Surrogate-model predictions

Q: What does estimated r²SCAN+rVV10 give for a zircon-type CaCrO4(100)/hexagonal LaSeF(0001) junction?
A: The work of separation per unit area is 0.58 J/m².

Task: estimate the estimated r²SCAN+rVV10 result for a rhombohedral AlF3(10-14)/cubic ZnSe(110) junction.
Answer: work of separation per unit area 0.56 J/m²

Q: What does estimated r²SCAN+rVV10 give for a tetragonal InBi(001)/cubic Rb2PtCl6(110) junction (remark: this method failed a lab check: work of separation)?
A: The work of separation per unit area is 0.3 J/m².

Task: estimate the estimated r²SCAN+rVV10 result for Cu(111)/BaO-terminated BaSnO3(001) (remark: this method failed a lab check: a work of adhesion's change between two substrates).
Answer: interface separation energy 0.73 J/m²

Task: estimate the estimated r²SCAN+rVV10 result for a rock-salt ThP(100)/cubic V3Si(100) junction.
Answer: work of separation per unit area 2.35 J/m²

Task: estimate the estimated r²SCAN+rVV10 result for a PbFCl-type LaSF(101)/tetragonal AlInAs2(100) [zincblende (110)] junction.
Answer: work of separation per unit area 0.99 J/m²

Q: What does estimated r²SCAN+rVV10 give for a cubic LaSb(100)/hexagonal SrAgP(0001) junction (remark: this method failed a lab check: work of separation)?
A: The work of separation per unit area is 0.92 J/m².

Q: What does estimated r²SCAN+rVV10 give for a trigonal TiTe2(0001)/tetragonal ZnGeP2(110) junction (remark: this method failed a lab check: work of separation)?
A: The work of separation per unit area is 0.25 J/m².

Q: What does estimated r²SCAN+rVV10 give for a fcc Cu(111)/α-MoGe2(100) junction?
A: The work of separation per unit area is 2.92 J/m².

Task: estimate the estimated r²SCAN+rVV10 result for a cubic ScSb(100)/α-Ti3SiC2(0001) junction.
Answer: work of separation per unit area 2.79 J/m²

Task: estimate the estimated r²SCAN+rVV10 result for an orthorhombic SrZrO3(010)/cubic LaP(100) junction.
Answer: work of separation per unit area 1.92 J/m²

Q: What does estimated r²SCAN+rVV10 give for RuAl(110)/rutile-type SiO2(110) (remark: this method failed a lab check: a work of adhesion's change between two substrates)?
A: The interface separation energy is 0.99 J/m².

Q: What does estimated r²SCAN+rVV10 give for an orthorhombic Sr2SnS4(010)/orthorhombic ThS2(011) junction?
A: The work of separation per unit area is 0.86 J/m².

Q: What does estimated r²SCAN+rVV10 give for a monoclinic Ni3Sn4(100)/trigonal PtSe2(0001) junction?
A: The work of separation per unit area is 1.27 J/m².

Task: estimate the estimated r²SCAN+rVV10 result for P4/mcc NbTe4(100) on Fm-3m Rh(110).
Answer: work of separation per unit area 2.4 J/m²

Task: estimate the estimated r²SCAN+rVV10 result for Fm-3m CsH(110) on I-42d CuInSe2(101).
Answer: work of separation per unit area 0.74 J/m²

Q: What does estimated r²SCAN+rVV10 give for an orthorhombic TiSi(110)/rhombohedral MgTiO3(10-14) junction (remark: this method failed a lab check: work of separation)?
A: The work of separation per unit area is 1.65 J/m².

Q: What does estimated r²SCAN+rVV10 give for Sn(100)/Pd2Si(0001) (remark: this method has passed no lab check, and failed one on pairs that react)?
A: The interface separation energy is 2.01 J/m².

Task: estimate the estimated r²SCAN+rVV10 result for Ir(001)/SrMoO3(110) (remark: this method has passed no lab check, and failed one on pairs that react).
Answer: interface separation energy 2.86 J/m²

Task: estimate the estimated r²SCAN+rVV10 result for a tetragonal FePt(100)/4H-CdBr2(0001) [4H polytype] junction (remark: this method failed a lab check: work of separation).
Answer: work of separation per unit area 0.5 J/m²

Q: What does estimated r²SCAN+rVV10 give for a cubic GaSb(110)/trigonal TiS2(0001) junction?
A: The work of separation per unit area is 0.28 J/m².

Task: estimate the estimated r²SCAN+rVV10 result for I4/mmm Hf3Te2(001) on P4/nmm CaHBr(001) (remark: this method failed a lab check: work of separation).
Answer: work of separation per unit area 0.3 J/m²

Task: estimate the estimated r²SCAN+rVV10 result for a cubic TiIr3(110)/tetragonal BaMoO4(001) junction (remark: this method failed a lab check: work of separation).
Answer: work of separation per unit area 1.22 J/m²

Q: What does estimated r²SCAN+rVV10 give for a monoclinic TaSb2(001)/bcc V(100) junction?
A: The work of separation per unit area is 3.59 J/m².

Task: estimate the estimated r²SCAN+rVV10 result for R-3 ZnGeO3(0001) on P-3m1 Ge2Sb2Te5(0001).
Answer: work of separation per unit area 0.44 J/m²

Task: estimate the estimated r²SCAN+rVV10 result for Ni(111)/Mg-terminated MgB2(0001) (remark: this method has passed no lab check, and failed one on pairs that react).
Answer: interface separation energy 3.55 J/m²

Q: What does estimated r²SCAN+rVV10 give for a tetragonal Nb5Se4(100)/ε-ZnO2H2(101) junction (remark: this method failed a lab check: work of separation)?
A: The work of separation per unit area is 0.87 J/m².

Q: What does estimated r²SCAN+rVV10 give for a hexagonal Be(0001)/perovskite LaLuO3(001) junction (remark: this method failed a lab check: work of separation)?
A: The work of separation per unit area is 1.73 J/m².

Task: estimate the estimated r²SCAN+rVV10 result for a cubic TiN(100)/tetragonal FeNi(101) junction.
Answer: work of separation per unit area 2.42 J/m²

Task: estimate the estimated r²SCAN+rVV10 result for a CrB-type TaB(010)/hexagonal Pd2Si(0001) junction.
Answer: work of separation per unit area 4.68 J/m²

Q: What does estimated r²SCAN+rVV10 give for a B2 PrMg(100)/tetragonal MnO2(100) junction (remark: this method failed a lab check: work of separation)?
A: The work of separation per unit area is 4.45 J/m².

Q: What does estimated r²SCAN+rVV10 give for Pnma ZrPtGe(100) on P63/mmc Mo2GaC(0001)?
A: The work of separation per unit area is 4.19 J/m².